Formula & Symmetry & Functional & Result \\
\hline
Rb2Zn3Ag2Cl10 & Cmce & ML-r2SCAN+rVV10 & electron effective mass m* 0.44 m_0 \\
hexagonal SrThTi$_{2}$Mn$_{6}$ & P6$_{3}$mc, #186 & ML-DFT (r2SCAN) & unscreened plasma frequency 1.71 eV \\